Estimates for ideal, clean interfaces

Compound	Method	Remark	W_sep [J m⁻²]
Pbam Ru5Si3(110) on Fm-3m CeO2(110)	ML-estimated r2SCAN+rVV10	this method failed a lab check: work of separation	2.6
film of nickel arsenide (10-10) on cobalt aluminide (110)	ML-estimated r2SCAN+rVV10	-	2.34
Pm-3m FeNi3(111) on Fm-3m Li2Se(111)	ML-estimated r2SCAN+rVV10	this method failed a lab check: work of separation	0.76
Fd-3m Pd13Te3(100) on P4/mmm TiAlN2(001) [rock salt (100)]	ML-estimated r2SCAN+rVV10	-	2.63